compound & symmetry & case & theory & remark & result \\
\hline
Fe(110) on YTaO4(−111) (M′-fergusonite structure) & - & - & ML-r²SCAN+rVV10 with HSE06 band edges & - & φ$_{Bn}$ 1.67 eV \\
monoclinic PtS$_{6}$Ti$_{2}$ & C2/m, monoclinic & at a temperature of 300 K & ML-r²SCAN+rVV10 & - & isotopically pure κ$_{ph}$ 13.7 W/m·K \\
KNb$_{0.5}$Ta$_{0.5}$O$_{3}$/PbTiO$_{3}$ heterojunction, pseudomorphic on LaAl$_{0.5}$Ga$_{0.5}$O$_{3}$(001) & - & - & an ML model of a dielectric-dependent hybrid+SOC & this method failed a lab check & conduction band step from KTa$_{0.5}$Nb$_{0.5}$O$_{3}$ to PbTiO$_{3}$ 0.29 eV \\
Se-doped Ni at 800 K & - & - & ML-r2SCAN meta-GGA & - & free energy of grain boundary segregation -0.88 eV \\
amorphous Si35Sc31Y28Ta6 oxide & - & - & ML-HSE06 hybrid DFT & a learned potential made the glass & predicted electronic gap counting tail states 5.46 eV \\
c-BN(001)/PdCu interface & - & - & ML-r2SCAN meta-GGA & - & areal energy density of the interface 4.52 J/m2 \\
trigonal Te$_{3}$Tl$_{2}$U & P-3, trigonal & - & ML-r²SCAN+rVV10 & - & conduction-band effective mass 5.2 m_0 \\
rhombohedral Be$_{3}$Sb & R3m, rhombohedral & - & ML-r²SCAN+rVV10 & - & ω$_{p}$ 5.35 eV \\
c-BN(001)/Au$_{2}$Bi interface & - & - & ML-r²SCAN with HSE06 band edges & this method failed a lab check & φ$_{Bn}$ 3.22 eV \\
GeO2 & P42/nmc & (001) surface & ML-DFT (PBEsol) & - & ionisation energy 8.51 eV \\
tetragonal Pt$_{4}$Si & P4/nmm, tetragonal & - & ML-PBEsol+SOC & - & electron-phonon resistivity at 300 K 12.8 micro-ohm cm \\
monoclinic As$_{2}$NiO$_{8}$Sn & P2$_{1}$/m, monoclinic & - & ML-HSE06 hybrid DFT & - & ε$_{∞}$ 3.31 \\
amorphous V50Ge50 oxynitride with 23% N & - & - & ML-r2SCAN meta-GGA & a learned potential made the glass & predicted electronic gap counting tail states 2.04 eV \\
AgNbO$_{3}$/LaScO$_{3}$ heterojunction, pseudomorphic on BaSn$_{0.25}$Ti$_{0.75}$O$_{3}$(001) & - & - & an ML model of a dielectric-dependent hybrid+SOC & this method failed a lab check & valence band step from LaScO$_{3}$ to AgNbO$_{3}$ 0.82 eV \\
rhombohedral CoCuO$_{3}$ & R3c, rhombohedral & - & ML-r2SCAN meta-GGA & - & bulk elastic modulus 237 GPa \\
triclinic C$_{7}$NTa$_{12}$ & P1, triclinic & neutral v$_{\mathrm{N}}$, in the nitrogen-rich limit & ML-r2SCAN meta-GGA & - & formation energy E$_{f}$ 2.66 eV \\
(110) tetragonal CdMg$_{2}$P$_{2}$ surface & I-42d, tetragonal & from the bulk band edges & ML-HSE06 hybrid DFT & - & ionisation energy 5.27 eV \\
triclinic Fe$_{2}$O$_{14}$P$_{4}$Sr & P-1, triclinic & - & ML-HSE06 hybrid DFT & - & ε$_{∞}$ 3.00 \\
ZnO(10-10)/RhPb$_{2}$ interface & - & - & ML-r2SCAN meta-GGA & - & areal energy density of the interface 0.93 J/m2 \\
HfO$_{2}$-WO$_{3}$-TiO$_{2}$-Bi$_{2}$O$_{3}$ glass (28.6 mol% WO$_{3}$, 10.2 mol% TiO$_{2}$ and 2 mol% Bi$_{2}$O$_{3}$, balance HfO$_{2}$) & - & - & ML-r²SCAN+rVV10 & a learned potential made the glass & Young's modulus 90 GPa \\
tetragonal Cs$_{2}$EuF$_{4}$ & I4/mmm, tetragonal & - & ML-HSE06 hybrid DFT & - & predicted bandgap energy 1.81 eV \\
triclinic Al$_{17}$N$_{3}$O$_{21}$ & P1, triclinic & - & ML-r2SCAN meta-GGA & - & predicted bandgap energy 5.06 eV \\
orthorhombic CaCl$_{2}$(100) with a monoclinic Sc$_{2}$Si$_{2}$O$_{7}$(110) overlayer & - & - & ML-r²SCAN+rVV10 & this method failed a lab check & work of separation 0.65 J/m2 \\
orthorhombic BaNiF$_{4}$ (barium nickel tetrafluoride) & Cmc2$_{1}$, orthorhombic & (010) facet, from the bulk band edges & ML-r2SCAN meta-GGA & - & ionisation energy 7.12 eV \\